Estimates, from a fitted model

Table. ML-estimated static dielectric constant.
SrP4O11, 6.4
W4Nd2O11, 19.9
MgNd2SiO6, 18.3
Fm-3m Ce0.0169HoY0.0011Mn2TaO6.04, 24.1
Na0.2K0.8F, 5.7
Ba1.9Sr0.1YbCe0.018NbO6.04, 34.8
Mg0.99Ni0.01F2, 5.00
C2/c MgCdGe2O6, 8.5
PbZr0.5Hf0.5O3, 172
Ca3Yb2O5H2, 15.8
InP0.06N0.94, 13.5
ScNdBaO4, 22.6
Ta2Ca4O9, 15.0
Mo2SO7, 9.9
Ba0.96Sr0.04BiO5N, 12.4
Ga2P3PdI17, 6.6
P3121 ScAsO4, 11.0
SmIO, 11.8
Cs2GeBr4, 11.6
Cr2Zn13Li4O18, 8.9
Ta3Mg3YO12, 19.6
CsNaWS4, 7.9
GdBa4B3O10, 11.8
Ba2Dy0.4Yb0.6NbCe0.018O6.04, 35.1
NaCaSb3O9, 13.5
Fe2.7Ga0.3O4, 19.1
KTa0.89Nb0.11O3, 475
SnMnTaNO4, 20.1
ScInO3, 13.9
Au3InSe3, 13.7
CaC2N2O2, 7.2
WZnCa2O6, 22.8